Estimates for ideal, clean interfaces

{"compound": "ZnO(0001)A (P63mc)/YNiSb(110) (F-43m) stack", "method": "ML-estimated r²SCAN+rVV10", "work of separation [J/m²]": 2.43}
{"compound": "VIr3(110) (Pm-3m)/GeSe(001) (Pnma) stack", "method": "ML-estimated r²SCAN+rVV10", "remark": "this method failed a lab check: work of separation", "work of separation [J/m²]": 2.75}
{"compound": "NbB(001) (Cmcm)/Mg2Si(110) (Fm-3m) stack", "method": "ML-estimated r²SCAN+rVV10", "remark": "this method failed a lab check: work of separation", "work of separation [J/m²]": 2.82}
{"compound": "P63/mmc Ti(0001) on Pbam Ru5Si3(010)", "method": "ML-estimated r²SCAN+rVV10", "work of separation [J/m²]": 5.47}
{"compound": "Zn(0001) (P63/mmc)/YMg(111) (Pm-3m) stack", "method": "ML-estimated r²SCAN+rVV10", "work of separation [J/m²]": 2.06}
{"compound": "Pm-3m RuAl(100) on R-3c Zr3O(0001)", "method": "ML-estimated r²SCAN+rVV10", "work of separation [J/m²]": 6.12}
{"compound": "CaTiO3(100) (Pnma)/Si3Ge(112) (P-4m2) [diamond structure (110)] stack", "method": "ML-estimated r²SCAN+rVV10", "work of separation [J/m²]": 1.92}
{"compound": "Ag2O(110) (Pn-3m)/BeO(11-20) (P63mc) stack", "method": "ML-estimated r²SCAN+rVV10", "work of separation [J/m²]": 0.94}
{"compound": "KMgF3(110) (Pm-3m)/GaN(11-20) (P63mc) stack", "method": "ML-estimated r²SCAN+rVV10", "work of separation [J/m²]": 0.91}
{"compound": "NbN(10-12) (P-6m2)/BiSe2(100) (C2/m) stack", "method": "ML-estimated r²SCAN+rVV10", "remark": "this method failed a lab check: work of separation", "work of separation [J/m²]": 3.32}
{"compound": "WC(10-10) (P-6m2)/Ga2Te5(101) (I4/m) stack", "method": "ML-estimated r²SCAN+rVV10", "remark": "this method failed a lab check: work of separation", "work of separation [J/m²]": 1.11}
{"compound": "Fm-3m Au(100) on I-42d MgGeP2(101)", "method": "ML-estimated r²SCAN+rVV10", "remark": "this method failed a lab check: work of separation", "work of separation [J/m²]": 1.74}
{"compound": "CuAu(001) (P4/mmm)/Cs(111) (Im-3m) stack", "method": "ML-estimated r²SCAN+rVV10", "work of separation [J/m²]": 1.01}
{"compound": "TaMoN(001) (P4/nmm)/Cr3C2(001) (Pnma) stack", "method": "ML-estimated r²SCAN+rVV10", "work of separation [J/m²]": 2.78}
{"compound": "Pm-3n V3Si(100) on Pnma MoGe2(001)", "method": "ML-estimated r²SCAN+rVV10", "work of separation [J/m²]": 4.4}
{"compound": "P21/c Pt5Se4(001) on Fm-3m Ag(110)", "method": "ML-estimated r²SCAN+rVV10", "work of separation [J/m²]": 1.46}
{"compound": "MgF2(100) (P42/mnm)/GeSe(001) (Pnma) stack", "method": "ML-estimated r²SCAN+rVV10", "work of separation [J/m²]": 0.17}
{"compound": "Ti5Si4(101) (P41212)/ZrRu(110) (Pm-3m) stack", "method": "ML-estimated r²SCAN+rVV10", "work of separation [J/m²]": 3.7}
{"compound": "Hf2S(10-10) (P63/mmc)/ZnS(111)A (F-43m) stack", "method": "ML-estimated r²SCAN+rVV10", "remark": "this method failed a lab check: work of separation", "work of separation [J/m²]": 1.6}
{"compound": "In(110) (I4/mmm)/Rb2TeCl6(100) (Fm-3m) stack", "method": "ML-estimated r²SCAN+rVV10", "remark": "this method failed a lab check: work of separation", "work of separation [J/m²]": 0.19}
{"compound": "Cu(100) (Fm-3m)/Ir3Si(001) (I4/mcm) stack", "method": "ML-estimated r²SCAN+rVV10", "work of separation [J/m²]": 4.75}
{"compound": "BaNb4O6(100) (P4/mmm)/CoSi2(110) (Fm-3m) stack", "method": "ML-estimated r²SCAN+rVV10", "work of separation [J/m²]": 2.77}
{"compound": "YCo5(10-10) (P6/mmm)/TaB2(10-12) (P6/mmm) stack", "method": "ML-estimated r²SCAN+rVV10", "work of separation [J/m²]": 4.64}
{"compound": "VTc(111) (Pm-3m)/SrPd2(111) (Fd-3m) stack", "method": "ML-estimated r²SCAN+rVV10", "work of separation [J/m²]": 2.53}